Q: What does ML-r²SCAN+rVV10 with HSE06 band edges give for the As(01-12)/PdS2 monolayer contact (remark: this method failed a lab check)?
A: The Schottky barrier to the conduction band is 0.6 eV.

Task: estimate the ML-r²SCAN+rVV10 with HSE06 band edges result for the VTe2/MoSi2N4 monolayer contact (remark: this method failed a lab check).
Answer: Schottky barrier to the conduction band 1.1 eV

Q: What does ML-r²SCAN+rVV10 with HSE06 band edges give for the Pt(111)/MoSi2N4 monolayer contact (remark: this method failed a lab check)?
A: The Schottky barrier to the conduction band is 1.4 eV.

Task: estimate the ML-r²SCAN+rVV10 with HSE06 band edges result for the CuZn(110)/PtS2 monolayer contact (remark: this method failed a lab check).
Answer: Schottky barrier to the conduction band 1.0 eV

Q: What does ML-r²SCAN+rVV10 with HSE06 band edges give for monolayer MoS2 on ZrTe2 (remark: this method failed a lab check)?
A: The Schottky barrier to the conduction band is 0.8 eV.

Q: What does ML-r²SCAN+rVV10 with HSE06 band edges give for the TaC(100)/GaSe monolayer contact (remark: this method failed a lab check)?
A: The Schottky barrier to the conduction band is 0.4 eV.

Q: What does ML-r²SCAN+rVV10 with HSE06 band edges give for the Ca2N/SnO monolayer contact (remark: this method failed a lab check)?
A: The Schottky barrier to the conduction band is 1.6 eV.

Q: What does ML-r²SCAN+rVV10 with HSE06 band edges give for the TiN(110)/PtSe2 monolayer contact (remark: this method failed a lab check)?
A: The Schottky barrier to the conduction band is 0.8 eV.

Q: What does ML-r²SCAN+rVV10 with HSE06 band edges give for the W(111)/antimonene monolayer contact (remark: this method failed a lab check)?
A: The Schottky barrier to the conduction band is 1.1 eV.

Q: What does ML-r²SCAN+rVV10 with HSE06 band edges give for the Sb(0001)/PtSe2 monolayer contact (remark: this method failed a lab check)?
A: The Schottky barrier to the conduction band is 0.4 eV.

Q: What does ML-r²SCAN+rVV10 with HSE06 band edges give for the Pd(111)/α-In2Se3 monolayer (tetrahedral In down) contact (remark: this method failed a lab check)?
A: The Schottky barrier to the conduction band is 0.6 eV.

Q: What does ML-r²SCAN+rVV10 with HSE06 band edges give for the Co(0001)/PtSe2 monolayer contact (remark: this method failed a lab check)?
A: The Schottky barrier to the conduction band is 1.1 eV.